Neural-network predictions for real and hypothetical materials (not first-principles results)

Q: What does ML-r²SCAN+rVV10 give for Sn2TeSe3 [#31]?
A: The free-carrier plasma frequency is 0.4 eV.

Q: What does ML-r2SCAN meta-GGA give for NbFe3Ga2 [P-3m1]?
A: The free-carrier plasma frequency is 2.4 eV.

Task: estimate the ML-r2SCAN meta-GGA result for TaTcP [#46].
Answer: free-carrier plasma frequency 2.4 eV

Task: estimate the ML-r2SCAN meta-GGA result for Y8Co2AgRh2 [#2].
Answer: free-carrier plasma frequency 1.7 eV

Q: What does ML-r2SCAN meta-GGA give for VCoAg5 [#123]?
A: The free-carrier plasma frequency is 3.5 eV.

Task: estimate the ML-r²SCAN+rVV10 result for Ba5P3 [P63/mcm].
Answer: free-carrier plasma frequency 0.7 eV

Task: estimate the ML-r2SCAN meta-GGA result for Mg6Nb2BiN5 [Imma].
Answer: free-carrier plasma frequency 3.1 eV

Q: What does ML-r2SCAN meta-GGA give for ScMg6Rh [#38]?
A: The free-carrier plasma frequency is 4.1 eV.

Q: What does ML-r2SCAN meta-GGA give for MgIrSi [Pnma]?
A: The free-carrier plasma frequency is 4.3 eV.

Task: estimate the ML-r2SCAN meta-GGA result for Pd2Co3Ga4 [#69].
Answer: free-carrier plasma frequency 4.6 eV

Task: estimate the ML-r2SCAN meta-GGA result for La3GdZn3Cd3O7 [P-3m1].
Answer: free-carrier plasma frequency 3.2 eV

Q: What does ML-r2SCAN meta-GGA give for ZrIn2SiTe [#129]?
A: The plasma energy ħω_p (r2SCAN) is 3.6 eV.